## Rb₃Ca₂BeS₃ (Cm, No. 8)
ML-r²SCAN results
plasma frequency ωp: 1.4 eV

## Hf7TiNi7GePt8 (Cm)
ML-r²SCAN results
plasma frequency ωp: 2.6 eV

## MgZr₃TlC₂ (C2/m, No. 12)
ML-r²SCAN results
plasma frequency ωp: 3.0 eV

## Co₃FeSe₄ (P4̄3m, No. 215)
ML-r²SCAN results
plasma frequency ωp: 1.0 eV

## LaBi6HfO12 (R-3)
ML-r²SCAN results
ħω_p (r²SCAN): 1.6 eV

## GdAgPb (P63mc)
ML-r²SCAN results
plasma frequency ωp: 1.6 eV

## FeRhPtZn (F-43m)
ML-r²SCAN results
plasma frequency ωp: 5.1 eV

## Rh₂Pt₆Nb (Fm3̄m, No. 225)
ML-r²SCAN results
plasma frequency ωp: 4.6 eV